# Predictions of a model fitted to DFT for real and hypothetical materials (not calculations)

We ran ML-HSE on the (100) surface of C11H8N2S in P21 (from the bulk band edges) and found that its VBM depth below vacuum is 5.54 eV.

We ran ML-HSE06+D3 on NaAg2As in I41/amd, #141 and found that its estimated energy band gap is 0.17 eV.

We ran ML-r²SCAN+rVV10 on Eu5Sn2As6 in Pbam, #55 and found that its ωp is 0.80 eV.

When Cl at the Se position in GeIrSe in P21, #4 is calculated with ML-r²SCAN with HSE06 band edges (remark: further charges may be stable), the acceptor ionization energy (0/-1) is 0.84 eV.